Estimates for ideal, clean interfaces

When a film of tetragonal NbP (001) on cubic BAs (110) is calculated with ML-estimated r²SCAN+rVV10 (remark: this method failed a lab check: work of separation), the separation work is 3.4 J/m^2. We ran ML-estimated r²SCAN+rVV10 on a film of orthorhombic V3B4 (001) on orthorhombic PtGe2 (110) and found that its separation work is 3.6 J/m^2. When a film of rhombohedral GaBO3 (10-11) on trigonal BeF2 (10-10) is calculated with ML-estimated r²SCAN+rVV10, the separation work is 1 J/m^2. We ran ML-estimated r²SCAN+rVV10 on a film of tetragonal MoSi2 (101) on cubic HfN (100) and found that its separation work is 2.5 J/m^2. We ran ML-estimated r²SCAN+rVV10 on a film of orthorhombic LaRh (010) on hexagonal Ho (0001) and found that its separation work is 2 J/m^2. When Pbcn W2C(010) on Pnma Ca2Ge(001) is calculated with ML-estimated r²SCAN+rVV10 (remark: this method failed a lab check: work of separation), the separation work is 2.4 J/m^2. We ran ML-estimated r²SCAN+rVV10 on a film of hexagonal Lu (10-11) on monoclinic Co2Al9 (101) and found that its separation work is 3.5 J/m^2. We ran ML-estimated r²SCAN+rVV10 on a Pd (111) coating on Al2SiO5 (001) (remark: this method failed a lab check: a work of adhesion's change between two substrates) and found that its ideal work of separation (W_sep) is 1 J/m^2.